- SrBe3Hf16C12N8 [R-3m], (0001) surface: ML-r2SCAN work function 2.24 eV